# Predictions of a model fitted to DFT

Task: estimate the ML-r²SCAN result for NaZrCo [Fmmm, #69].
Answer: energetic preference for ferromagnetism over the lowest-lying alternative ordering -12 meV per magnetic atom

Q: What does ML-r2SCAN+rVV10 give for Li2AgAuCl6 [I4/mmm]?
A: The estimated smallest direct gap including spin–orbit coupling (SOC) is 0.62 eV.

Task: estimate the ML-HSE06 + spin-orbit coupling result for ZnS0.625Te0.375/Ge on Si0.75Ge0.25(110).
Answer: estimated band gap of ZnS<sub>0.625</sub>Te<sub>0.375</sub> 1.79 eV

Q: What does ML-r²SCAN give for SGe<sub>7</sub> [P-43m, #215]?
A: The absorptive part of the interband relative permittivity at 1.5 eV is 6.04.

Q: What does ML-r2SCAN+rVV10 with HSE06 band edges give for Pnnm OsAs<sub>2</sub>(001) covered by C222<sub>1</sub> Y<sub>3</sub>TaO<sub>7</sub>(100), lattice match 2?
A: The conduction-band offset (Y<sub>3</sub>TaO<sub>7</sub> minus OsAs<sub>2</sub>) is 1.17 eV.

Task: estimate the ML-r²SCAN result for Ta<sub>2</sub>CrMn<sub>3</sub> [R-3m, #166].
Answer: average interband ε₂ between 800 and 2500 nm 36.3

Task: estimate the ML-r2SCAN shifted to the HSE06 gap result for Sr<sub>2</sub>HfH<sub>8</sub> [Immm, #71].
Answer: direct absorption coefficient at 589 nm 0.0 per μm

Q: What does ML-r2SCAN+rVV10 and HSE06 give for BaBi5O9 [P1]?
A: The sub-bandgap reflectance is 0.163.

Task: estimate the ML-r2SCANh, of the electrons alone, at long wavelengths result for ZrWO5 [Pnma].
Answer: n<sub>max</sub> − n<sub>min</sub> 0.050

Q: What does ML-r2SCAN shifted to the HSE06 gap + spin-orbit coupling give for K<sub>2</sub>TlAsF<sub>6</sub> [R3, #146]?
A: The long-wavelength limit of the optical refractive index n<sub>∞</sub> is 1.61.

Task: estimate the ML-r²SCAN result for La<sub>2</sub>Pt<sub>2</sub>Zn<sub>3</sub> [C2/m, #12].
Answer: 450 nm reflectance 49.0 %

Q: What does ML-r²SCAN give for AgPt<sub>5</sub>Ga<sub>2</sub> [Cmcm, #63]?
A: The 450 nm reflectance is 58.3 %.